These calculated values have been blurred a little, so none is exact

Formula	Symmetry	Case	Method	Migration barrier (in all three dimensions) [eV]
CdTe	F-43m	Ni migration by the vacancy mechanism, zinc-blende, on Cd's site, paired with a vacancy of Cd, charge -2, unpaired electrons: 2	approximate r2SCAN	1.09